Estimates for ideal, clean interfaces

[ML-predicted r²SCAN+rVV10] R-3c LaCuO3(10-14) on P21/c Ca3WO6(010) (remark: this method failed a lab check: work of separation): work of separation = 2.37 J/m²
[ML-predicted r²SCAN+rVV10] P63/mmc SrCuAs(10-10) on P4/nmm BaHCl(101): work of separation = 1.1 J/m²
[ML-predicted r²SCAN+rVV10] Be(0001) in contact with ZrO₂(111) (baddeleyite type) (remark: this method failed a lab check: a work of adhesion's change between two substrates): work of separation = 1.19 J/m²
[ML-predicted r²SCAN+rVV10] tetragonal Nb₅Se₄(110)/tetragonal BaO₂(110) interface (remark: this method failed a lab check: work of separation): work of separation = 1.61 J/m²
[ML-predicted r²SCAN+rVV10] Fm-3m Cu(111) on Pm-3n Nb3Sn(110): work of separation = 3.62 J/m²
[ML-predicted r²SCAN+rVV10] R-3m Ti8C5(01-12) on C2/m Ni3Sn4(001): work of separation = 2.34 J/m²
[ML-predicted r²SCAN+rVV10] W(110) [Pm-3n]/cubic ScPd₃(111) interface: work of separation = 4.15 J/m²
[ML-predicted r²SCAN+rVV10] cubic Cu₃Au(110)/orthorhombic Ba₂ZnBi₂(110) interface (remark: this method failed a lab check: work of separation): work of separation = 1.28 J/m²
[ML-predicted r²SCAN+rVV10] R3m NiS(11-20) on Pm-3m Sc3InN(100): work of separation = 3.01 J/m²
[ML-predicted r²SCAN+rVV10] cubic Rb₂PtCl₆(110)/rhombohedral BaGeF₆(01-12) interface: work of separation = 0.29 J/m²
[ML-predicted r²SCAN+rVV10] orthorhombic ZrO₂(100)/tetragonal SnO(001) interface: work of separation = 0.34 J/m²
[ML-predicted r²SCAN+rVV10] cubic ZrC(100)/tetragonal Gd₂BiO₂(103) interface: work of separation = 1.57 J/m²
[ML-predicted r²SCAN+rVV10] P63/mmc Tc(0001) on I4/mcm W5Si3(110): work of separation = 5.27 J/m²
[ML-predicted r²SCAN+rVV10] cubic SrHg(110)/orthorhombic CrB(010) interface: work of separation = 2.05 J/m²
[ML-predicted r²SCAN+rVV10] trigonal TiSe₂(0001)/orthorhombic CoGe₂(110) interface: work of separation = 1.04 J/m²
[ML-predicted r²SCAN+rVV10] tetragonal Ti₅Si₄(100)/hexagonal ScAl₃C₃(0001) interface (remark: this method failed a lab check: work of separation): work of separation = 3.09 J/m²
[ML-predicted r²SCAN+rVV10] cubic NaH(100)/tetragonal MgF₂(100) interface: work of separation = 0.29 J/m²
[ML-predicted r²SCAN+rVV10] Pm-3m PrB6(111) on R-3 CaPtF6(01-12) (remark: this method failed a lab check: work of separation): work of separation = 1.62 J/m²
[ML-predicted r²SCAN+rVV10] cubic NdPt₂(110)/hexagonal TaSi₂(10-10) interface: work of separation = 3.81 J/m²
[ML-predicted r²SCAN+rVV10] cubic NdSe(100)/cubic Ir₃Ge₇(100) interface: work of separation = 1.76 J/m²
[ML-predicted r²SCAN+rVV10] AgMg(110) on SiO2(110) (rutile structure) (remark: this method failed a lab check: a work of adhesion's change between two substrates): work of separation = 0.97 J/m²
[ML-predicted r²SCAN+rVV10] hexagonal Er(0001)/orthorhombic YGe(111) interface: work of separation = 2.24 J/m²
[ML-predicted r²SCAN+rVV10] P6/mmm BaAg5(0001) on P-3m1 HfTe2(0001): work of separation = 0.87 J/m²
[ML-predicted r²SCAN+rVV10] cubic YMg(110)/monoclinic Ni₃Sn₄(001) interface: work of separation = 2.45 J/m²
[ML-predicted r²SCAN+rVV10] P-3m1 Ta2C(0001) on I4/mcm TiSb2(112): work of separation = 3.67 J/m²
[ML-predicted r²SCAN+rVV10] cubic TaN(100)/cubic ThNiSn(100) interface (remark: this method failed a lab check: work of separation): work of separation = 1.74 J/m²
[ML-predicted r²SCAN+rVV10] Fm-3m Pb(100) on P3121 GaAsO4(01-12) (remark: this method failed a lab check: work of separation): work of separation = 0.73 J/m²
[ML-predicted r²SCAN+rVV10] cubic NdCd(100)/cubic LiH(100) interface (remark: this method failed a lab check: work of separation): work of separation = 0.91 J/m²
[ML-predicted r²SCAN+rVV10] hexagonal Ti₃AlC₂(0001)/cubic NdB₆(111) interface: work of separation = 3.75 J/m²
[ML-predicted r²SCAN+rVV10] cubic KMgF₃(110)/orthorhombic Bi₂S₃(100) interface: work of separation = 0.45 J/m²
[ML-predicted r²SCAN+rVV10] orthorhombic Nb₂B₃(010)/tetragonal SrO₂(001) interface (remark: this method failed a lab check: work of separation): work of separation = 5.14 J/m²
[ML-predicted r²SCAN+rVV10] tetragonal CuAu(101)/cubic Au(110) interface: work of separation = 2.41 J/m²